Estimates for ideal, clean interfaces

Crystal & Method & Work of interfacial separation [J m⁻²] \\
\hline
P4/mmm PdHg(101) on C2/m Nb6C5(110) & surrogate r2SCAN+rVV10 & 2.49 \\
BAs(100) [F$\bar{4}$3m] on a NaBr(100) [Fm$\bar{3}$m] substrate & surrogate r2SCAN+rVV10 & 0.2 \\